Learned estimates of DFT results.

With ML-r2SCAN+rVV10, we obtain for amorphous Ga67Sr21La12 oxide (remark: a learned potential made the glass) an average bond length of 2.16 Å.
With ML-r2SCAN+rVV10, we obtain for amorphous Ni70Sr18P12 oxide (remark: a learned potential made the glass) an average bond length of 2.16 Å.